Machine-learning estimates, not calculations

Task: estimate the ML-predicted r2SCAN+rVV10 result for P6/mmm TaB2(10-11) on Fm-3m ThSe(100).
Answer: interfacial work of separation 2.01 J/m^2

Task: estimate the ML-predicted r2SCAN+rVV10 result for PtSb (10-10) grown on Ag2ZnSnS4 (001) (remark: this method failed a lab check: work of separation).
Answer: interfacial work of separation 0.79 J/m^2